These calculated values have been blurred a little, so none is exact.

Question: For the Fdd2 PtF₄(100)/R-3m SnSb₂Te₄(0001) heterojunction, what is the conduction band lineup (film measured from the substrate) in approximate r2SCAN+rVV10 with HSE06 band edges? Answer: about 0.6 eV.
The entry for TaCr2 on 4H-SiC(000-1) (remark: this method failed its lab check) records the approximate r2SCAN with HSE06 band edges p-type Schottky barrier height as about 1.7 eV.
The table lists the approximate HSE06 hybrid DFT binding energy (neutral defects, > 0 is attractive) for Al on Zn's site next to Ga on Zn's site in InGaZnO4 (P2/m, an ordered alloy) as about -0.53 eV.
The metastable (+/0) thermodynamic transition level above the valence band edge that approximate r2SCAN meta-GGA assigns to the Hᵢ–Sc_Al complex in wurtzite AlN is about 3.8 eV.
Evaluating the metastable (0/-) thermodynamic transition level above the valence band edge for the Liᵢ–Ba_Hf complex in m-HfO₂ with approximate HSE06 hybrid DFT gives 1.65 eV.
[approximate r2SCAN meta-GGA] The energy of segregation per defect for a Σ5 (210) CSL boundary in Rh with Cl-for-Rh substitution at the large-volume site is -1.86 eV.
The approximate HSE06 hybrid DFT metastable (0/-) thermodynamic transition level below the conduction band edge for the C_O–Ba_Hf complex in baddeleyite-type HfO₂ is 2.37 eV.
In the case of I4/mmm Pa(110) on I-42d ZnSiAs₂(101) (remark: this method failed a lab check: a barrier's change between two metals on one substrate), the p-type Schottky barrier height from approximate r2SCAN+rVV10 with HSE06 band edges is about 0.5 eV.
Within the approximate HSE06 hybrid DFT approximation, the E(solute at interface) − E(solute in bulk Si₀.₅Ge₀.₅) for an interstitial Cu atom at the Si₀.₅Ge₀.₅-on-Si(111) interface (1.95×10¹⁴ cm⁻²) (remark: another sort of site lies lower; the alloy is an ordered stand-in) takes the value -0.24 eV.
Next is Br as an interstitial at the interface of Si on Si0.75Ge0.25(001) (0.83×10¹⁴ per cm²) (remark: the alloy is an ordered stand-in), where approximate r2SCAN meta-GGA puts the E(solute at interface) − E(solute in bulk Si₀.₇₅Ge₀.₂₅) at about 0.0 eV.
In the approximate HSE06 hybrid DFT description of C on O's site next to Ca on Ga's site in beta-Ga2O3 (C2/m) (remark: the host may rearrange around C_O–Ca_Ga(+3); C_O–Ca_Ga(+3) may not be converged; the host may rearrange around C_O–Ca_Ga(+1)), the (3+/+) thermodynamic transition level above the valence band edge is 2.50 eV.
For a system consisting of migration of the Sn_Ti–v_Ti pair in anatase TiO₂ (net charge -4) (remark: The r2SCAN search in 96 sites also met a path whose top is at only about 2.1 eV), the approximate HSE06 hybrid DFT energy of the highest saddle point for an impurity jump is 2.6 eV.
Going by approximate HSE06 hybrid DFT, the E_mig for 3D diffusion for interstitial Ru diffusion in bixbyite In₂O₃ (doubly positive) (remark: At the highest saddle the closed shell isn't the lowest electronic state; If the spin changes on the way, to 2 unpaired electrons, the barrier in r2SCAN could be as low as 2.16 eV) should be about 3.10 eV.
